Within ML-DFT-HSE06, the point defect Frᵢ in HfKFrSiO₅ (space group No. 9) (remark: further charges may be stable) is found to have a transition level above valence band (+1/0) of 5.2 eV.
Within ML-r2SCAN with HSE06 band edges, the point defect S_O in Si₅O₂₅P₆ (space group No. 148) (remark: further charges may be stable) is found to have a transition level above valence band (+1/0) of 1.2 eV.
Within ML-DFT-HSE06, Ho on Ca's site in SrCaSe2 (space group P4/nmm) (remark: further charges may be stable; 4f levels left out) is found to have a transition level above valence band (+1/0) of 3.0 eV.
The point defect Ga_Y in Bi₃Ga₄YCa₈S₅O₁₅ (space group No. 9) was studied in ML-r2SCAN with HSE06 band edges (remark: further charges may be stable), where its transition level above valence band (+1/0) equals 0.5 eV.
The point defect P_S in IrSiS (space group No. 14) was studied in ML-r2SCAN with HSE06 band edges (remark: further charges may be stable), where its transition level above valence band (+1/0) equals 0.2 eV.
Cl on O's site in CaSiO3 (space group C2/c) was studied in ML-DFT-HSE06 (remark: further charges may be stable), where its transition level above valence band (+1/0) equals 4.9 eV.
Within ML-DFT-HSE06, the point defect Hᵢ in Nb₂CaO₆ (space group No. 14) (remark: further charges may be stable) is found to have a transition level above valence band (+1/0) of 4.2 eV.
Within ML-DFT-HSE06, the point defect Sb_Sn in SnCdAg₂SeS₃ (space group No. 8) (remark: further charges may be stable) is found to have a transition level above valence band (+1/0) of 0.9 eV.
The point defect N_O in CrPbO₄ (space group No. 141) was studied in ML-r2SCAN with HSE06 band edges (remark: further charges may be stable), where its transition level above valence band (+1/0) equals 0.8 eV.
The point defect V_F in AlLiK₂F₆ (space group No. 166) was studied in ML-DD-RSH-CAM (remark: further charges may be stable), where its transition level above valence band (+1/0) equals 9.0 eV.
The point defect F_O in Bi₆ZnO₁₅P₂ (space group No. 5) was studied in ML-DFT-HSE06 (remark: further charges may be stable), where its transition level above valence band (+1/0) equals 3.7 eV.
As on Sn's site in ZnSnAs2 (space group I-42d) was studied in ML-r2SCAN with HSE06 band edges (remark: further charges may be stable), where its transition level above valence band (+1/0) equals 0.7 eV.